compound, symmetry, case, theory, remark, result
amorphous Al0.8P0.2O1.46N0.16/GaN interface, -, -, ML-r²SCAN with hybrid band edges, a learned potential made the glass; this method failed a lab check, conduction-band offset (Al0.8P0.2O1.46N0.16 minus GaN) 3.08 eV
body-centered cubic vanadium metal, -, single rhodium impurity atom, ML-r²SCAN, -, enthalpy of solution from the pure element -1.70 eV
Hg0.125Mg0.875Se0.0625Te0.9375/Zn0.4375Mg0.5625Te on ZnTe(001), -, -, ML-HSE06 + SOC, this method failed a lab check, conduction-band offset (Zn0.4375Mg0.5625Te minus Hg0.125Mg0.875Se0.0625Te0.9375) 0.30 eV
Rb2Ge2Se5, "C2/c, #15", "(1 3 0) slab, from the bulk band edges", ML-HSE06, -, E_vac − E_VBM 5.44 eV
La2Tm6NP6, Pnnn, -, ML-r²SCAN, 4f levels left out, estimated E_g 0.00 eV
CaBe2Sb2, "P-3m1, #164", -, ML-r²SCAN, -, estimated E_g 0.41 eV
RbSrBiCl6, "P-31c, #163", -, ML-r²SCAN+rVV10, -, effective mass of a hole (m*_h) 18.5 m0
amorphous Al19.1Mg11.2Bi7.9Te3.3O58.4, -, -, ML-r²SCAN, a learned potential made the glass, static dielectric constant ε_0 12.6
CaBi2SiO6, "P212121, #19", "(1 0 0) slab, from the bulk band edges", ML-r²SCAN, -, E_vac − E_VBM 6.12 eV
LiBeP, R3m, at 300 K, ML-r²SCAN+rVV10, -, lattice thermal conductivity κ_pure of isotopically pure material 13.6 W/(m K)
R-3m PtCoO2(0001) on P-3m1 BaMg2Sb2(0001), -, -, ML-r²SCAN+rVV10 with HSE06 band edges, this method failed a lab check, φ_Bn 0.20 eV
Lu2PdO4, "P21/c, #14", (0 1 1) slab, ML-r²SCAN, -, surface energy γ 1.40 J/m²
Ca-ended CaZrO3 (010) covered by Pt (001), -, -, ML-r²SCAN+rVV10 with HSE06 band edges, -, φ_Bn 2.54 eV
Ti6CdTe2, "P-62m, #189", -, ML-r²SCAN, -, electrical resistivity at 300 K 122 micro-ohm cm
Pr2SiO5, "Pnma, #62", "(0 0 1) slab, from the bulk band edges", ML-r²SCAN, 4f levels left out, E_vac − E_VBM 5.33 eV
MgPd5Si, "P4/mmm, #123", "Va_Si⁰ defect, at the Si-rich extreme", ML-r²SCAN, -, ΔE_f 3.78 eV
CaMg3In4Ag4Sn10, I-4m2, -, ML-r²SCAN, without LO-TO splitting, highest optical phonon frequency at Γ 223 1/cm
hexagonal NiSb (10-11) on top of tetragonal ScVO4 (101), -, -, ML-r²SCAN+rVV10 with HSE06 band edges, this method failed a lab check, φ_Bn 0.53 eV
Ba3PbO, "Pm-3m, #221", (1 1 1) slab, ML-r²SCAN, -, surface energy γ 0.67 J/m²
tetragonal Bi2O2Se (103) on top of cubic BaSnO3 (100), -, -, ML-r²SCAN+rVV10 with HSE06 band edges, -, valence-band offset (Bi2O2Se minus BaSnO3) 1.56 eV
Ca2SnS4, "Cmcm, #63", "Va_Ca⁰ defect, at the Ca-rich extreme", ML-r²SCAN, -, ΔE_f 7.20 eV
ordered In1.5Ga0.5O3, "Ia-3, #206", "Zn_In defect, under the most favorable growth conditions for the defect", ML-r²SCAN with HSE06 band edges, further charges may be stable, defect formation energy with E_F halfway between the VBM and CBM 1.69 eV
Ga-ended Ti2GaC (0001) covered by Na (110), -, -, ML-r²SCAN+rVV10, this method failed a lab check, interfacial cleavage energy 1.25 J/m²
Pb2AlTaO6, "P21/c, #14", Sb_Pb defect, ML-r²SCAN with HSE06 band edges, further charges may be stable, (+1/0) defect level above the top of the valence band 3.22 eV
NaCuZrS3, "Cmcm, #63", Ni_Zr defect, ML-r²SCAN with HSE06 band edges, further charges may be stable, (0/−1) defect level above the top of the valence band 0.28 eV
ordered Hf0.5Zr0.5P, "P-3m1, #164", "Va_P⁰ defect, at the P-rich extreme", ML-r²SCAN, -, ΔE_f 3.88 eV
InCu4Sn3B13, R3m, -, ML-r²SCAN, -, shear modulus 80 GPa
HfZrRh6, P4/mmm, "neutral Rh vacancy, Rh-rich", ML-r²SCAN, -, ΔE_f 2.37 eV
NbPtZn, "P63/mmc, #194", -, ML-r²SCAN, -, compression modulus 204 GPa
LiCr4Ge3Te8, "P4mm, #99", -, ML-r²SCAN, -, estimated E_g 0.00 eV
amorphous In30.8Te7.7O61.5, -, -, ML-r²SCAN+rVV10, a learned potential made the glass, modulus of elasticity 91 GPa
Mg3IrZn2, "P2/m, #10", -, ML-r²SCAN, -, electrical resistivity at 300 K 11.9 micro-ohm cm